Estimates, from a fitted model

ML-estimated mean atomic volume [Å³]:
C₈Hg₃N₈Na₂O₈ is 14.97
ZrCuGeMo is 15.78
Sn₂H₂SeO₅F₂ is 12.99
Ta₃Tl₂Cl₉ is 24.8
AgRu2O2Nb4H is 13.02
CeRhP is 19.04
K2Sc3H2N3 is 14.98
ZrNiHg₂ (F-43m, No. 216) is 18.02
B₅Rh₄ is 9.75
KCeGa₄Se₈ is 26.5
KVHC2F3 is 13.37
TbIr₃Os is 16.59
ErGeB2 is 13.26
La3SiI3 is 36.3
Li₄Ag₄BrF is 16.42
Co₂Gd₃ (C2/m, No. 12) is 23.2